# Machine-learning estimates for known or invented materials

According to ML-r²SCAN+rVV10 with HSE06 band edges, the monoclinic CuAl(11$\bar{2}$)/tetragonal InGaSb$_2$(100) [zincblende (110)] contact (remark: this method failed a lab check) has an electron barrier of -0.04 eV.
At the ML-r2SCAN meta-GGA level, NbCrN on InGaP2(110) shows an interface energy of 0.49 J/m².
According to ML-r2SCAN meta-GGA, a (010) slab of VO(PO$_4$) (space group No. 9) has a surface energy of 0.92 J/m2.
According to ML-r²SCAN+rVV10, monolayer WSSe (S side down) on Ta(111) has a unrelaxed work of separation of 2.24 J/m².
According to an ML model of a dielectric-dependent hybrid + spin-orbit coupling, LaAlO3/K0.5Ag0.5NbO3 on Ba0.5Pb0.5Ti0.25Ge0.75O3(001) (remark: this method failed a lab check) has a hole barrier from the first layer into the second of -0.37 eV.
According to ML-GW (G₀W₀@r²SCAN), CaMnSe$_2$ (space group No. 160) has a predicted band gap of 3.15 eV.
At the ML-r²SCAN+rVV10 level, cubic KBr(100)/cubic Ir(100), lattice match 2 (remark: this method failed a lab check) shows a work of separation of 0.83 J/m².
According to ML-HSE06 + spin-orbit coupling, the junction between InAsP (P content 87.5%) and In$_{0.4375}$Al$_{0.1875}$Ga$_{0.375}$As$_{0.6875}$Sb$_{0.3125}$ grown on GaSb(001) (remark: this method failed a lab check) has a hole barrier from the first layer into the second of -0.43 eV.